compound & symmetry & theory & result \\
\hline
Li$_6$CaTe$_4$ & R$\bar{3}$m & ML-r²SCAN+rVV10, without spin-orbit coupling, averaged at 300 K, over all directions & mean hole effective mass m$_h$* 0.66 m_0 \\
BaSrTe$_2$Pd$_2$O$_{12}$ & P2$_1$/c & ML-r²SCAN+rVV10 & m$_h$ 6.1 m_0 \\
Cu$_2$GeTe$_2$S & Cmc2$_1$ & ML-r²SCAN & m$_h$ 0.54 m_0 \\
NaBeB$_3$O$_6$ & Pna2$_1$ & ML-r²SCAN & m$_h$ 9.4 m_0 \\
Ca$_2$GaTaSe$_6$ & R$\bar{3}$ & ML-r²SCAN & m$_h$ 0.65 m_0 \\
Ba$_8$Te$_7$S & I4$_1$32 & ML-r²SCAN+rVV10 & m$_h$ 0.89 m_0 \\
Sr$_2$As$_2$O$_7$ & Imma & ML-r²SCAN & m$_h$ 1.86 m_0 \\
C$_{32}$H$_{30}$CoN$_2$O$_{10}$ & P$\bar{1}$ & ML-r²SCAN+rVV10 & m$_h$ 22.9 m_0 \\
S12H7F4I2NO & P-1 & ML-r²SCAN+rVV10 & m$_h$ 4.9 m_0 \\
GaAlSeS$_2$ & Cc & ML-r²SCAN & m$_h$ 1.52 m_0 \\
Ba$_2$WO$_5$ & P1 & ML-r²SCAN & m$_h$ 8.3 m_0 \\
UZrO$_5$ & P$\bar{4}$c2 & ML-r²SCAN & m$_h$ 1.93 m_0 \\
SrAg$_4$Br$_3$Cl$_3$ & Cm & ML-r²SCAN+rVV10 & m$_h$ 1.65 m_0 \\
Cs$_2$WCl$_6$ & C2 & ML-r²SCAN+U+rVV10 & m$_h$ 7.9 m_0 \\
InSb$_{31}$O$_{48}$ & P1 & ML-r²SCAN & m$_h$ 8.1 m_0 \\
TiCoIO6 & C2 & ML-r²SCAN & m$_h$ 10.3 m_0 \\